Properties predicted by machine learning for possibly hypothetical materials (not first-principles results).

Li2MoF6 (P42/mnm), (110) surface, from the bulk band edges | ML-r2SCAN+U | conduction band minimum below the vacuum level: 5.3 eV
monoclinic SrYAlGa<sub>2</sub>Cu<sub>3</sub> (Cm) | ML-r2SCAN meta-GGA | transverse sound velocity: 2.7 km/s